Formula & Symmetry & Case & Functional & Remark & Result \\
\hline
ordered Cd$_{0.5}$Zn$_{0.5}$S & P-4m2 & Cd-site Ag & an ML model of the study of a defect (r2SCAN, against HSE06's band edges, with one trapped carrier's self-interaction removed) & further charges may be stable & defect formation energy at mid-gap under the most favorable growth conditions 0.38 eV \\
HgCd3Se4 & Pmn21 & F on Se's site, in the growth that favours it most & ML-r2SCAN+rVV10 with HSE06 band edges & further charges may be stable & formation energy with the Fermi level at midgap 0.81 eV \\
stibiotantalite (TaSbO$_{4}$) & - & Sb-site vanadium & an ML model of the study of a defect (r2SCAN, against HSE06's band edges, with one trapped carrier's self-interaction removed) & further charges may be stable & defect formation energy at mid-gap under the most favorable growth conditions 1.57 eV \\
ZnGa4As4S & R3m & Si on Ga's site, in the growth that favours it most & ML-r2SCAN with HSE06 band edges & further charges may be stable & formation energy with the Fermi level at midgap 0.22 eV \\
Ca$_{3}$SbBr$_{3}$ & Pm-3m & Sb-on-Br antisite, optimal growth conditions for forming the defect & ML-r2SCAN+rVV10 with HSE06 band edges & further charges may be stable & formation energy with the Fermi level at midgap 1.33 eV \\
ZnCN2 & I-42d & interstitial H & an ML model of the study of a defect (r2SCAN, against HSE06's band edges, with one trapped carrier's self-interaction removed) & further charges may be stable & defect formation energy at mid-gap under the most favorable growth conditions 1.77 eV \\
Al4C2TeS & I-4 & Al vacancy, in the growth that favours it most & ML-r2SCAN with HSE06 band edges & further charges may be stable & formation energy with the Fermi level at midgap 4.48 eV \\
orthorhombic barium metasilicate & - & O-site N & an ML model of the study of a defect (r2SCAN, against HSE06's band edges) & further charges may be stable & defect formation energy at mid-gap under the most favorable growth conditions 1.64 eV \\
Cd$_{2}$Ga$_{2}$Cu$_{2}$SiGeSe$_{5}$ & P2$_{1}$ & Se vacancy, optimal growth conditions for forming the defect & ML-r2SCAN+rVV10 with HSE06 band edges & further charges may be stable & formation energy with the Fermi level at midgap 1.82 eV \\
calcium magnesium silicide (CaMgSi) & Pnma & Ca vacancy, optimal growth conditions for forming the defect & ML-r2SCAN with HSE06 band edges & further charges may be stable & formation energy with the Fermi level at midgap 1.31 eV \\
Na$_{2}$BaSe$_{2}$ & Cmc2$_{1}$ & Na vacancy, optimal growth conditions for forming the defect & ML-r2SCAN with HSE06 band edges & further charges may be stable & formation energy with the Fermi level at midgap 0.35 eV \\
Bi$_{3}$SbTe$_{6}$ & P2$_{1}$/m & interstitial H & an ML model of the study of a defect (r2SCAN+rVV10, against HSE06's band edges) & further charges may be stable & defect formation energy at mid-gap under the most favorable growth conditions 1.28 eV \\
TlYW$_{2}$O$_{8}$ & C2/c & O-site Pd & an ML model of the study of a defect (r2SCAN, against HSE06's band edges, with one trapped carrier's self-interaction removed) & further charges may be stable & defect formation energy at mid-gap under the most favorable growth conditions 2.77 eV \\
LiCuCdSnS4 & I-4 & S vacancy, in the growth that favours it most & ML-r2SCAN+rVV10 with HSE06 band edges & further charges may be stable & formation energy with the Fermi level at midgap 1.25 eV \\
Ba2ZrO4 & I4/mmm & interstitial Cl & an ML model of the study of a defect (r2SCAN, against HSE06's band edges, with one trapped carrier's self-interaction removed) & further charges may be stable & defect formation energy at mid-gap under the most favorable growth conditions 3.07 eV \\
MgZnO2 & P63mc & interstitial B & an ML model of the study of a defect (r2SCAN, against HSE06's band edges) & further charges may be stable & defect formation energy at mid-gap under the most favorable growth conditions 2.09 eV \\
ordered Ge$_{0.4375}$Si$_{0.5625}$ & Pm & Ge-site B, optimal growth conditions for forming the defect & ML-r2SCAN with HSE06 band edges & further charges may be stable & formation energy with the Fermi level at midgap 0.58 eV \\
magnesium indium oxide (MgIn$_{2}$O$_{4}$) & Fd-3m & In-site Si, optimal growth conditions for forming the defect & ML-r2SCAN with HSE06 band edges & further charges may be stable & formation energy with the Fermi level at midgap -0.23 eV \\
Ca$_{2}$ZnMoO$_{6}$ & I4/m & O-site P, optimal growth conditions for forming the defect & ML-r2SCAN with HSE06 band edges & further charges may be stable & formation energy with the Fermi level at midgap 2.06 eV \\
In2GeS4 & C2/m & S vacancy, in the growth that favours it most & ML-r2SCAN with HSE06 band edges & further charges may be stable & formation energy with the Fermi level at midgap 0.99 eV \\
Bi3(TeO6)(BO3) & P63 & Pb on Bi's site, in the growth that favours it most & ML-r2SCAN with HSE06 band edges & further charges may be stable & formation energy with the Fermi level at midgap 0.14 eV \\
InAl$_{6}$Sb$_{7}$ & P6$_{3}$ & interstitial H & an ML model of the study of a defect (r2SCAN+rVV10, against HSE06's band edges) & further charges may be stable & defect formation energy at mid-gap under the most favorable growth conditions 1.50 eV \\
ordered Cs$_{0.5}$K$_{0.5}$SbS$_{2}$ & P3m1 & native K interstitial, optimal growth conditions for forming the defect & ML-r2SCAN+rVV10 with HSE06 band edges & further charges may be stable & formation energy with the Fermi level at midgap 1.32 eV \\
CdBe$_{4}$Te$_{5}$ & I-4m2 & Be-site K & an ML model of the study of a defect (r2SCAN+rVV10, against HSE06's band edges, with one trapped carrier's self-interaction removed) & further charges may be stable & defect formation energy at mid-gap under the most favorable growth conditions 1.37 eV \\